Calculated results with some random noise added

Task: estimate the approximate HSE06 result for Al replacing a Hf atom next to Lu at a Hf site in monoclinic HfO2 (remark: the host may rearrange around Al_Hf–Lu_Hf(+1); a lower state of Al_Hf–Lu_Hf(+1) may be missing; the host may rearrange around Al_Hf–Lu_Hf(0)).
Answer: +1/0 level relative to the VBM 0.86 eV

Task: estimate the approximate HSE06 result for the nearest-neighbour configuration of a single N vacancy and a single B atom replacing N in bulk hexagonal BN (remark: B_N–v_N(-2) has rearranged away from the named sites; B_N–v_N(-3) has rearranged away from the named sites; B_N–v_N(-3) may not be converged; at or just beyond a band edge in HSE06).
Answer: -2/-3 level below the conduction band minimum 0.29 eV

Q: What does approximate HSE06 give for Mg on Zn's site next to W on In's site in InGaZnO4 (P2/m) (an ordered alloy)?
A: The binding energy in the neutral charge state is 0.2 eV.

Task: estimate the approximate HSE06 result for Ga at a site normally held by Al adjacent to the Al vacancy in α-Al2O3 (remark: Ga_Al–v_Al can rearrange into a lower defect; v_Al can rearrange into a lower defect).
Answer: energy gain upon Ga_Al(0) + v_Al(-2) → Ga_Al–v_Al(-2) 0.16 eV

Task: estimate the approximate HSE06 result for C replacing an O atom paired with substitutional Si on the Hf sublattice in HfZrO4 (Pc) (an ordered alloy).
Answer: energy released by the reaction C_O(+2) + Si_Hf(0) → C_O–Si_Hf(+2) 2.89 eV

Q: What does approximate HSE06 give for Al on Si's site next to Zr on Si's site in α-quartz SiO2 (P3221)?
A: The position of the 0/-1 level above the VBM is 1.61 eV.

Q: What does approximate HSE06 give for a complex of a P_Si substitution and Sc at a Si site in 4H-SiC (P63mc)?
A: The Fermi-level-dependent binding energy at the conduction band's bottom is 0.52 eV.

Q: What does approximate HSE06 give for a complex of Cl on the O site and an extra, interstitial O atom in monoclinic ZrO2?
A: The complex binding energy, Cl_O(+1) + O_i(0) → Cl_O–O_i(+1) is 0.51 eV.

Task: estimate the approximate HSE06 result for indium in place of one silicon atom paired with selenium replacing a silicon atom in diamond cubic Si.
Answer: pair binding energy (In_Si(-1) + Se_Si(+2) → In_Si–Se_Si(+1)) 2.21 eV

Task: estimate the approximate HSE06 result for the Hf_Y-Si_Y pair in bixbyite Y2O3.
Answer: +2/0 ionization level above the VBM 4.37 eV

Task: estimate the approximate HSE06 result for Pd_int^0 in orthorhombic Si2N2O.
Answer: energy barrier for diffusion (excluding formation) (along [0 0 1]) 0.88 eV

Task: estimate the approximate HSE06 result for Li substituting for Al in the first coordination shell of the C-on-N substitution in 2H-AlN (remark: C_N–Li_Al(+5) can rearrange into a lower defect; C_N–Li_Al(+5) may not be converged; C_N–Li_Al can rearrange into a lower defect; C_N(+4) may not be converged).
Answer: complex binding energy for total charge +5 5.96 eV